{"formula": "Ti3Hf3AsP2", "sg": "I4/mmm", "xc": "ML-DFT-r2SCAN", "plasma frequency [eV]": 3.08}
{"formula": "BiTaNi", "sg": "P21/c", "xc": "ML-DFT-r2SCAN", "plasma frequency [eV]": 2.64}
{"formula": "Mo3NaSi6N12", "sg": "P-62m", "xc": "ML-DFT-r2SCAN", "plasma frequency [eV]": 1.94}
{"formula": "PrTa3Ge2Mo", "sg": "P4mm", "xc": "ML-DFT-r2SCAN", "plasma frequency [eV]": 3.65}